crystal  symmetry  case  method  VBM depth below vacuum [eV]
GaNb3O9  Pnma  (114) surface, from the bulk band edges  ML-r²SCAN  7.98
WO3 (100)  P21/c  from the bulk band edges  ML-HSE06  9.24
FeNa2F5 (010)  C2/c  from the bulk band edges  ML-HSE06  8.36
Cs3U2Br9  P63/mmc  (20-21) surface, from the bulk band edges  ML-HSE06  4.76
SnCoO3 (100)  Pnma  from the bulk band edges  ML-r²SCAN  6.38
ThMg2Al8C8  P-1  (-111) surface, from the bulk band edges  ML-r²SCAN  3.97
Ag2ZnP2S6  Pm  (10-1) surface, from the bulk band edges  ML-r2SCAN+rVV10  5.97
HgNa2Se2 (11-2)  C2/m  from the bulk band edges  ML-r²SCAN  5.23
NaYO2  R-3m  (01-15) surface, from the bulk band edges  ML-HSE06  5.60
MnSrO2Se (010)  Cmcm  from the bulk band edges  ML-r²SCAN  5.88
GeSiS3  P21/c  (110) surface, from the bulk band edges  ML-r²SCAN  6.00
ZnSiN2  Pna21  (010) surface, from the bulk band edges  ML-HSE06  7.10
Mg2NbN3  R3c  (10-14) surface, from the bulk band edges  ML-HSE06  5.06
Na2CN2 (02-21)  R-3m  from the bulk band edges  ML-HSE06  4.73
CaMg2Au3O6  P1  (211) surface, from the bulk band edges  ML-r²SCAN  5.17
AgLa2NaS4 (130)  Cmcm  from the bulk band edges  ML-HSE06  5.26